Calculated results with some random noise added

Q: What does approximate DFT-r2SCAN give for vanadium migration by the interstitial mechanism in Sc2O3 in Ia-3 (bixbyite, charge +2, unpaired electrons: 3)?
A: The migration barrier (in all three dimensions) is 2.58 eV.